Predictions of a model fitted to DFT for known or invented materials:

amorphous SiO<sub>2</sub>/HfO<sub>2</sub> with a dipole layer of Tm oxide (10.9×10¹⁴ cations/cm²) / ML-DFT-r2SCAN (remark: a learned potential made the glass; this method failed a lab check; the HfO2 is largely crystalline) / threshold shift: -0.244 V
a-SiO<sub>2</sub>/(Ba,Tc)O<sub>x</sub>/a-HfO<sub>2</sub> (Ba:Tc = 75:25 in the interlayer) / ML-DFT-r2SCAN (remark: a learned potential made the glass; this method failed a lab check; the HfO2 is largely crystalline) / threshold shift: -1.055 V